Neither calculated nor measured, every value below is a machine-learned model's estimate of what the named method would find. Some random noise has been added.

Checked the estimated r2SCAN relaxed film-substrate work of separation for a layer of In(101) on a substrate of NiSi(011) with carbon at 0.45 monolayer coverage sandwiched between them (remark: not checked against measurements) and got 1.17 J m⁻².
As for Pb(001)/Ti₂N(111) with manganese at 4.2 atoms per nm² between film and substrate (remark: this method has passed no lab check, and failed one on pairs that react), the film-substrate work of separation (including relaxation, with the impurity remaining on the surface where it is more stable) with estimated r2SCAN+rVV10 comes out at about 2.2 J m⁻².
For the La(001)/GaN(112̄0) stack with a sheet density of 7.9e14 carbon atoms per cm² between the layers (remark: not checked against measurements), we find the estimated r2SCAN work of adhesion (energy per area to part the interface into relaxed surfaces, leaving the impurity where the energy is lower) to be 1.17 J m⁻².
Our estimated r2SCAN estimate of the film-substrate work of separation (including relaxation, with the impurity remaining on the surface where it is more stable) for a layer of In(101) on a substrate of ZrC(110) with 1.30 ML of sulfur sandwiched between them (remark: not checked against measurements) is 0.93 J m⁻².
Within the estimated r2SCAN+rVV10 approximation, the interfacial work of separation for the interface between Ag(111) and tetragonal zirconia-structured ZrO₂(001) containing fluorine at a coverage of 3/4 ML (remark: this method failed a lab check: a work of adhesion's change between two substrates) takes the value 1.3 J m⁻².
The value we adopt for the estimated r2SCAN+rVV10 interfacial work of separation (both surfaces relaxed, impurity retained by the one that binds it more strongly) of a layer of Ta(110) on a substrate of Al-terminated Ti₂AlN(0001) with 5.2e14 atoms/cm² of oxygen sandwiched between them (remark: this method has passed no lab check, and failed one on pairs that react) is about 2.6 J m⁻².
System: the Ni(111)-on-RuO₂(100) interface carrying oxygen at a coverage of 0.36 ML (remark: not checked against measurements); functional: estimated r2SCAN; relaxed work of adhesion: about 1.7 J m⁻².
This section concerns the Au(111)-on-Ti-terminated Ti₂SC(0001) interface carrying chlorine at an areal density of 9.7 nm^-2 (remark: not checked against measurements), whose film-substrate work of separation (including relaxation, with the impurity remaining on the surface where it is more stable) in estimated r2SCAN is 0.1 J m⁻².
We report the estimated r2SCAN work of separation (relaxed separated slabs minus the joined interface, per unit area, with the impurity on its preferred side) for RuAl(110) on YAlO₃(100) with an amount of nitrogen equivalent to 0.42 ML trapped beneath the film (remark: not checked against measurements) as 0.98 J m⁻².
As for the interface between Cu(111) and WSi₂(001) containing 8.5 atoms/nm² of silicon (remark: this method has passed no lab check, and failed one on pairs that react), the impurity-modified work of separation with estimated r2SCAN+rVV10 comes out at 2.8 J m⁻².
The entry for In(101) on Hf-terminated HfB₂(0001) with carbon at a coverage of 0.88 ML trapped beneath the film (remark: this method has passed no lab check, and failed one on pairs that react) records the estimated r2SCAN+rVV10 film-substrate work of separation (including relaxation, with the impurity remaining on the surface where it is more stable) as 2.07 J m⁻².
Estimated r2SCAN | the Ni(001)/RuO₂(110) interface after the addition of titanium at an areal density of 2.6 nm^-2 (remark: not checked against measurements) | work of adhesion (energy per area to part the interface into relaxed surfaces, leaving the impurity where the energy is lower) | 2.0 J m⁻²
If estimated r2SCAN is used for an overlayer of Ni(001) on TiN(001) with an amount of boron equivalent to 0.77 ML at the buried interface (remark: not checked against measurements), the resulting relaxed adhesion energy (work per area to split the interface, minimized over which surface keeps the impurity) is about 2.3 J m⁻².
